Neural-network predictions for known or invented materials (not simulated directly).

- Zr5V10Cu6Si3 (space group I4/m, tetragonal): ML-r2SCAN bulk modulus B_0 143 GPa
- Th2Ti6C7 (space group P4/nmm): ML-PBEsol bulk modulus B_0 194 GPa
- Tb3As4Ge2 (space group P-62m, hexagonal): ML-r2SCAN bulk modulus B_0 79 GPa
- ScGa4Gd (space group C2/m, monoclinic): ML-r2SCAN bulk modulus B_0 79 GPa
- Na3Fe2Ag3F12 (space group R-3c, rhombohedral): ML-r2SCAN bulk modulus B_0 54 GPa
- BaTh2P2Se2 (space group I-4, tetragonal): ML-r2SCAN+rVV10 bulk modulus B_0 73 GPa
- Y2TlGaO6 (space group P21/c): ML-r2SCAN bulk modulus B_0 169 GPa
- ZnWO4 (space group Cmcm, orthorhombic): ML-r2SCAN+U bulk modulus B_0 67 GPa